compound; method; remark; work of separation [J/m²]
Rh(001)/Pd2Si(10−11); ML-r²SCAN+rVV10; this method failed a lab check; 3.75
CuAu(101)/CaTiO3(001); ML-r²SCAN+rVV10; this method failed a lab check; 0.85
Y(0001)/BaO-terminated BaSnO3(001); ML-r²SCAN+rVV10; this method failed a lab check; 1.53
Mg(0001)/brookite-structured TiO2(001); ML-r²SCAN+rVV10; this method failed a lab check; 1.37
Au(111)/Sc-terminated ScB2(0001); ML-r²SCAN+rVV10; this method failed a lab check; 3.91
Sb(0001) on V-ended V2AlC(0001) (211 MAX structure); ML-r²SCAN+rVV10; this method failed a lab check; 2.06
Ga(010)/LiF(110); ML-r²SCAN+rVV10; this method failed a lab check; 0.35
Cd(0001)/Mg2SiO4(100); ML-r²SCAN+rVV10; this method failed a lab check; 0.69
Cr(110)/MgSiN2(100); ML-r²SCAN+rVV10; this method failed a lab check; 2.66
Co(0001) on ThO2(110) (fluorite structure); ML-r²SCAN+rVV10; this method failed a lab check; 1.20
Cu3Au(111)/LiF(001); ML-r²SCAN+rVV10; this method failed a lab check; 0.37
Pt(111)/C-terminated Ti3AlC(111); ML-r²SCAN+rVV10; this method failed a lab check; 5.19